ML-r2SCAN+U and HSE06 gives Li5CoNiSnF15 (space group Cmmm, orthorhombic) an electronic permittivity of 2.38.
ML-HSE06 gives CaAl2O4 (space group P6122, hexagonal) an electronic permittivity of 2.68.
ML-HSE06 gives CuGa5S8 (space group F-43m, cubic) an electronic permittivity of 6.98.
ML-HSE06 predicts that Cs2KPaSe4 (space group P2/m, monoclinic) has an electronic permittivity of 4.54.
ML-r2SCAN predicts that Ca4Eu2O7 (space group P63/mmc, hexagonal) has an electronic permittivity of 3.89.
ML-r2SCANh gives ZnInAlO4 (space group Cmcm, orthorhombic) an electronic permittivity of 3.54.
ML-r2SCAN gives LiBeSb (space group P63mc, hexagonal) an electronic permittivity by r2SCAN of 11.8.
ML-r2SCAN+U predicts that CaNb2O6 (space group P-3) has an electronic permittivity of 4.23.
ML-r2SCAN and r2SCAN+rVV10 gives Tl2UO2S2 (space group C2/m, monoclinic) an electronic permittivity of 6.69.
ML-HSE06 gives KAg2AuO2 (space group Pnnm, orthorhombic) an electronic permittivity of 4.50.
ML-r2SCAN predicts that Na6O(AsO4)I (space group C2221, orthorhombic) has an electronic permittivity by r2SCAN of 2.69.
ML-HSE06 gives BiOF (space group Pnma, orthorhombic) an electronic permittivity of 4.44.
ML-r2SCAN gives Y3Ga5ZrO14 (space group P321, trigonal) an electronic permittivity of 3.80.
ML-HSE06 gives AlIrO4 (space group P21/c) an electronic permittivity of 10.1.
ML-r2SCAN predicts that BaSrLi4Si2S8 (space group I-42m) has an electronic permittivity of 4.29.
ML-r2SCAN gives BaAl2O4 (space group P6322, hexagonal) an electronic permittivity by r2SCAN of 2.87.
ML-r2SCAN gives CoGaS3 (space group P-42m, tetragonal) an electronic permittivity by r2SCAN of 8.3.
ML-r2SCAN predicts that HgF2 (space group P42/nmc, tetragonal) has an electronic permittivity by r2SCAN of 3.42.
ML-r2SCAN predicts that Li6WN4 (space group P42/nmc, tetragonal) has an electronic permittivity of 4.46.
ML-HSE06 predicts that ordered Sr0.5Ca2.5MoO6 (space group R3, rhombohedral) has an electronic permittivity of 3.83.
ML-r2SCAN predicts that Ca2Cl3F (space group R-3c) has an electronic permittivity of 2.81.
ML-r2SCAN and r2SCAN+rVV10 predicts that Cu2BrF·H2O (space group P21, monoclinic) has an electronic permittivity of 4.00.
ML-PBEsol+U predicts that Y2Ru2O7 pyrochlore has an electronic permittivity of 7.26.
ML-r2SCAN gives Si5Se6 (space group F-43m) an electronic permittivity by r2SCAN of 6.31.
ML-r2SCAN+U and HSE06 gives CaCuF4 (space group Cmc21, orthorhombic) an electronic permittivity of 2.26.
ML-HSE06 predicts that SrCaBeAl2As4 (space group P2/m) has an electronic permittivity of 8.6.
ML-HSE06 gives RbSbS2 (space group P-1, triclinic) an electronic permittivity of 5.14.
ML-HSE06 predicts that SrAlH5 (space group Pna21, orthorhombic) has an electronic permittivity of 4.06.
ML-r2SCAN gives LaIn3V4O16 (space group C222, orthorhombic) an electronic permittivity of 4.11.
ML-r2SCAN gives MnScZrN3 (space group R3m, rhombohedral) an electronic permittivity by r2SCAN of 10.0.
ML-HSE06 gives Ca2ZnS2F2 (space group C2/c) an electronic permittivity of 3.90.
ML-r2SCAN gives MgTiF6 (space group Fm-3m, cubic) an electronic permittivity by r2SCAN of 2.14.